These calculated values have been blurred a little, so none is exact.

Here the transition level above valence band (+1/0) for a vacancy of Al next to a vacancy of N in wurtzite AlN (P63mc) is given by approximate PBE0 as about 1.7 eV.
For substitutional Be on the Al site adjacent to the Al vacancy in 2H-AlN (remark: Be_Al–v_Al can rearrange into a lower defect; v_Al can rearrange into a lower defect), approximate HSE06 gives the binding energy (positive if they attract) (Fermi level at mid-gap) as -0.4 eV.
Evaluating the top of the highest hop in which the guest moves for the Cl–vacancy pair moving on the O sublattice in rhombohedral LaAlO3 (R-3c, no. 167, rhombohedral, triply positive) (remark: The guest and the vacancy have formal charges of one sign, so they may repel, and be kept together only by the definition) with approximate r2SCAN gives about 0.81 eV.
Modelling H_i at the Al0.25Ga0.75N/GaN(0001) heterointerface (2.85×10¹⁴ per cm²) with approximate r2SCAN, one finds that the segregation energy (from the interior of Al0.25Ga0.75N) is 0.1 eV.
In this work, the electron barrier from the first layer into the second for the junction between AlP0.0625As0.9375 and germanium, strained to GaAs (110) (remark: this method failed a lab check: barrier for electrons) at the approximate HSE06 + spin-orbit coupling level is about 0.16 eV.
The segregation energy (from the interior of In0.5Ga0.5As) that approximate HSE06 assigns to manganese substituted for gallium or indium at the interface between In0.5Ga0.5As and the InP(001) substrate (1.43×10¹⁴ per cm²) is 0.0 eV.
With the approximate HSE06 functional, the segregation energy (from the interior of Si0.5Ge0.5) for Zn in place of Ge or Si at the interface of Si0.5Ge0.5 on Si(111) (1.95×10¹⁴ per cm²) (remark: the alloy is an ordered stand-in) works out to about 0.11 eV.
Approximate r2SCAN predicts the activation energy of diffusion for the Re–vacancy pair moving on the Pt sublattice in cubic Pt (Fm-3m, no. 225, fcc) to be about 3.5 eV.
The short answer is that the approximate r2SCAN segregation energy (from the interior of GaAs) for the GaAs/Ge(001) heterojunction with Cu incorporated interstitially at the interface (1.55×10¹⁴ per cm²) (remark: another sort of site lies lower) is about -0.3 eV.
Using approximate r2SCAN, we find that the lowest energy found relative to the nearest pair (charge -2, 4.16 Å apart) for substitutional La on the Hf site adjacent to substitutional N on the O site in ferroelectric orthorhombic HfO2 is about -0.40 eV.
